Estimates for ideal, clean interfaces

LaScO$_3$ (010)/Cr (110) interface
functional: ML-r²SCAN+rVV10
remark: this method failed a lab check: a work of adhesion's change between two substrates
work of separation: 1.74 J/m²

orthorhombic CrB (111) with a cubic PaIr$_3$ (100) overlayer
functional: ML-r²SCAN+rVV10
work of separation: 4.76 J/m²

monoclinic Al$_2$O$_3$ (100) with an orthorhombic AuSn$_4$ (010) overlayer
functional: ML-r²SCAN+rVV10
remark: this method failed a lab check: work of separation
work of separation: 0.33 J/m²

tetragonal AlInAs$_2$ (100) [zincblende (110)] with a tetragonal Ti$_5$Se$_4$ (100) overlayer
functional: ML-r²SCAN+rVV10
remark: this method failed a lab check: work of separation
work of separation: 0.45 J/m²

orthorhombic Gd$_3$GaO$_6$ (110) with a cubic Ni (110) overlayer
functional: ML-r²SCAN+rVV10
remark: this method failed a lab check: work of separation
work of separation: 1.56 J/m²

orthorhombic SrCaSi(001) on hexagonal BaNiO3(10-10)
functional: ML-r²SCAN+rVV10
work of separation: 1.54 J/m²

cubic Pt (110) with a trigonal HfTe$_2$ (0001) overlayer
functional: ML-r²SCAN+rVV10
work of separation: 1.57 J/m²

rhombohedral KLaO$_2$ (0001) with a hexagonal InGaO$_3$ (0001) overlayer
functional: ML-r²SCAN+rVV10
work of separation: 1.04 J/m²

cubic NaCl (100) with a tetragonal LaCuOSe (101) overlayer
functional: ML-r²SCAN+rVV10
work of separation: 0.46 J/m²

rhombohedral BaTiF$_6$ (11$\bar{2}$0) with a tetragonal ZrO$_2$ (001) overlayer
functional: ML-r²SCAN+rVV10
work of separation: 0.82 J/m²

cubic BP (110) with a cubic BeSe (110) overlayer
functional: ML-r²SCAN+rVV10
work of separation: 0.79 J/m²

orthorhombic CaAg (001) with a hexagonal Pd$_2$Si (0001) overlayer
functional: ML-r²SCAN+rVV10
work of separation: 2.28 J/m²

trigonal AgScSe$_2$ (10$\bar{1}$4) with a tetragonal YSi$_2$ (101) overlayer
functional: ML-r²SCAN+rVV10
remark: this method failed a lab check: work of separation
work of separation: 1.53 J/m²

cubic SrS (100) with a cubic NbIr$_3$ (100) overlayer
functional: ML-r²SCAN+rVV10
remark: this method failed a lab check: work of separation
work of separation: 1.55 J/m²

P63/mmc Ta2AlC(0001) on Cmc21 Gd3GaO6(110)
functional: ML-r²SCAN+rVV10
remark: this method failed a lab check: work of separation
work of separation: 2.02 J/m²

I4/mmm TiGa3(112) on Pm-3m HoTl(110)
functional: ML-r²SCAN+rVV10
work of separation: 2.15 J/m²

trigonal MgCl$_2$ (0001) with a tetragonal CoPt (100) overlayer
functional: ML-r²SCAN+rVV10
remark: this method failed a lab check: work of separation
work of separation: 0.4 J/m²

P63/mmc WSe2(0001) on Fm-3m RbCl(100)
functional: ML-r²SCAN+rVV10
work of separation: 0.23 J/m²

cubic YNiSb (100) with a cubic Ag (110) overlayer
functional: ML-r²SCAN+rVV10
remark: this method failed a lab check: work of separation
work of separation: 1.7 J/m²

trigonal AlAsO$_4$ (10$\bar{1}$2) with a cubic LiTl (110) overlayer
functional: ML-r²SCAN+rVV10
remark: this method failed a lab check: work of separation
work of separation: 2.62 J/m²

Fe(110) on B-ended TaB2(0001) (aluminium diboride structure)
functional: ML-r²SCAN+rVV10
remark: this method has passed no lab check, and failed one on pairs that react
work of separation: 4.37 J/m²

Si-terminated W$_5$Si$_3$ (110)/Ni (001) interface
functional: ML-r²SCAN+rVV10
remark: this method has passed no lab check, and failed one on pairs that react
work of separation: 4.51 J/m²

rhombohedral LiRhO$_2$ (10$\bar{1}$4) with a tetragonal Ta$_2$Si (101) overlayer
functional: ML-r²SCAN+rVV10
remark: this method failed a lab check: work of separation
work of separation: 3.48 J/m²

cubic Pb (110) with a hexagonal WC (11$\bar{2}$0) overlayer
functional: ML-r²SCAN+rVV10
work of separation: 2.22 J/m²